Task: estimate the ML-r²SCAN result for Pb$_{2}$Na$_{2}$Ra$_{2}$BrClF$_{10}$ (P4/nmm, No. 129).
Answer: mean electron mass 0.93 electron masses

Task: estimate the ML-r²SCAN result for the sodium chromium uranium oxide Na$_{4}$Cr$_{3}$UO$_{14}$ (P$\bar{1}$, No. 2).
Answer: mean electron mass 27.5 electron masses

Q: What does ML-r2SCAN+rVV10 give for La$_{2}$SbS$_{4}$Cl (C2/m, No. 12)?
A: The mean electron mass is 0.72 electron masses.

Task: estimate the ML-r2SCAN+rVV10 result for Zn$_{2}$Cs$_{2}$AsP (P$\bar{6}$m2, No. 187).
Answer: mean electron mass 0.172 electron masses

Task: estimate the ML-r2SCAN, over all directions result for Ca3Cd(O2)4 (R-3).
Answer: mean electron mass 1.70 electron masses

Q: What does ML-r²SCAN give for Cs2Pb(NO3)6 (P21/c)?
A: The mean electron mass is 9.5 electron masses.

Q: What does ML-r2SCAN+rVV10 give for BaSrMgBi2 (Cmc21)?
A: The mean electron mass is 0.29 electron masses.

Q: What does ML-r2SCAN, over all directions give for Cs12Na6Y5AuCl36 (C2/m)?
A: The mean electron mass is 10.0 electron masses.

Task: estimate the ML-r2SCAN+U result for CoPb$_{2}$SeO$_{6}$ (P$\bar{1}$, No. 2).
Answer: mean electron mass 0.76 electron masses

Task: estimate the ML-r²SCAN result for the radium barium cerium arsenide RaBaCe$_{2}$As$_{4}$ (Imma, No. 74).
Answer: mean electron mass 24.5 electron masses

Task: estimate the ML-r2SCAN+rVV10 result for C$_{15}$H$_{8}$F$_{5}$AsO$_{3}$ (I4mm, No. 107).
Answer: mean electron mass 4.8 electron masses

Task: estimate the ML-r2SCAN+rVV10 result for YSc3Se6 (P21/m).
Answer: mean electron mass 0.78 electron masses

Task: estimate the ML-r2SCAN+rVV10 result for Zn$_{2}$OCN$_{2}$ (P3m1, No. 156).
Answer: mean electron mass 0.50 electron masses

Q: What does ML-r2SCAN+U give for Ti$_{2}$Sb$_{2}$F$_{11}$ (P3$_{2}$, No. 145)?
A: The mean electron mass is 11.4 electron masses.

Task: estimate the ML-r2SCAN+rVV10 result for C$_{9}$H$_{13}$N$_{5}$S$_{2}$ (P$\bar{1}$, No. 2).
Answer: mean electron mass 4.9 electron masses

Q: What does ML-r2SCAN+rVV10 give for C$_{12}$H$_{6}$N$_{4}$ (C2/c, No. 15)?
A: The mean electron mass is 3.6 electron masses.

Q: What does ML-r2SCAN+U+rVV10 give for PbBTl2I6 (R3)?
A: The mean electron mass is 0.95 electron masses.

Task: estimate the ML-r2SCAN+rVV10 result for C11H12BrClBi2O2 (P-1).
Answer: mean electron mass 3.8 electron masses

Q: What does ML-r2SCAN+rVV10 give for In$_{2}$Li$_{2}$SeS$_{3}$ (C2, No. 5)?
A: The mean electron mass is 0.30 electron masses.

Q: What does ML-r2SCAN+rVV10 give for the calcium gallium arsenide Ca$_{3}$Ga$_{2}$As$_{4}$ (C2/c, No. 15)?
A: The mean electron mass is 0.57 electron masses.

Task: estimate the ML-r²SCAN result for Mg5(VO4)3I (P63/m).
Answer: mean electron mass 20.3 electron masses

Q: What does ML-r²SCAN give for Ba$_{2}$PdSb$_{2}$O$_{8}$ (C2/m, No. 12)?
A: The mean electron mass is 1.23 electron masses.

Task: estimate the ML-r2SCAN+rVV10 result for SnNa$_{2}$TeS$_{2}$ (C2, No. 5).
Answer: mean electron mass 0.48 electron masses

Task: estimate the ML-r2SCAN+U result for Cr$_{2}$NiGeO$_{6}$ (P2$_{1}$/m, No. 11).
Answer: mean electron mass 3.8 electron masses

Task: estimate the ML-r2SCAN+rVV10 result for AlOCl (C2).
Answer: mean electron mass 0.48 electron masses

Task: estimate the ML-r²SCAN result for SrLiAuF6 (C2).
Answer: mean electron mass 15.2 electron masses

Task: estimate the ML-r2SCAN+rVV10 result for ZnAl$_{4}$BeGe$_{2}$Sb$_{8}$ (P$\bar{1}$, No. 2).
Answer: mean electron mass 0.29 electron masses

Task: estimate the ML-r²SCAN result for the barium titanium hafnium oxide BaTiHf$_{2}$O$_{7}$ (C2, No. 5).
Answer: mean electron mass 11.5 electron masses

Q: What does ML-r²SCAN give for ScSi3N5 (Pbca)?
A: The mean electron mass is 5.2 electron masses.

Q: What does ML-r2SCAN+rVV10 give for C10H8N14Al (P4bm)?
A: The mean electron mass is 13.8 electron masses.

Task: estimate the ML-r2SCAN+rVV10 result for the potassium tin sulfide K$_{6}$SnS$_{4}$ (P$\bar{1}$, No. 2).
Answer: mean electron mass 0.99 electron masses

Task: estimate the ML-r2SCAN+U result for the calcium barium copper oxide CaBa$_{14}$CuO$_{16}$ (Pmmm, No. 47).
Answer: mean electron mass 6.0 electron masses